# Output of a DFT surrogate for materials that may not exist

When the point defect V(Hg)[0] in HgAsP in I2_12_12_1 (Hg-rich chemical potentials) is calculated with ML-r2SCAN+rVV10, the ΔE_f is 0.9 eV. When CdAs2S4 in I4/m is calculated with ML-HSE06, the predicted bandgap is 2.3 eV.